# Values estimated by a neural network for materials that may not exist (not first-principles results)

| crystal | symmetry | method | remark | result |
|---|---|---|---|---|
| α-SnWO4(010)/cubic AlSb(110) junction | - | ML-r2SCAN+rVV10 | this method failed a lab check | work of separation 0.4 J/m^2 |
| rhombohedral CdCl2(0001)/orthorhombic As2SO6(001) junction | - | ML-r2SCAN+rVV10 | this method failed a lab check | work of separation 0.2 J/m^2 |
| Ir3Pt2P2 (iridium platinum phosphide) | C2/m | ML-HSE06 hybrid DFT | - | estimated bandgap energy 0.0 eV |
| B1 NaI(100)/orthorhombic SrHfO3(010) junction | - | ML-r2SCAN+rVV10 | this method failed a lab check | work of separation 0.8 J/m^2 |